At the ML-DFT (r2SCAN) level, the I–Sr antisite pair in HgI2O2Sr2 [No. 12] (charge: 0) shows a defect formation energy E_form of a closely spaced antisite pair of 5.26 eV.